* GaYBa2S5 in P-1: ML-r2SCAN+rVV10 volume 26.4 Å³ per atom
* Mg2YS3 in P-3m1: ML-r2SCAN+rVV10 volume 18.8 Å³ per atom
* Y11PPt3S4 in P6mm: ML-r2SCAN+rVV10 volume 23.8 Å³ per atom
* IrRhSmLaO6 in P21: ML-r²SCAN volume 12.3 Å³ per atom
* AuIr8 in I4/mmm: ML-r²SCAN volume 14.6 Å³ per atom
* Y4PdGe in C2/c: ML-r²SCAN volume 26.5 Å³ per atom
* Te6H14N2O9 in C2/c: ML-r2SCAN+rVV10 volume 12.4 Å³ per atom
* Tl2HgF3Cl in P21/m: ML-r2SCAN+rVV10 volume 20.9 Å³ per atom
* Zn3Sc9N2 in R-3m: ML-r2SCAN+rVV10 volume 17.9 Å³ per atom
* ordered CaSe0.2S0.8 in I4/mmm: ML-r²SCAN volume 23.7 Å³ per atom
* Ti4H18Cl2CuN10S2 in P-1: ML-r2SCAN+rVV10 volume 10.4 Å³ per atom
* Ga6In6Nb24Ta5 in Cmmm: ML-r²SCAN volume 18.1 Å³ per atom
* Ga2SeS2 in R-3m: ML-r2SCAN+rVV10 volume 21.5 Å³ per atom
* Ti2Ta3Sc3C2 in P2/c: ML-r²SCAN volume 17.0 Å³ per atom
* K3P in Fm-3m: ML-r2SCANh volume 30.7 Å³ per atom
* ScLu2LaTe6 in P-1: ML-HSE volume 34.6 Å³ per atom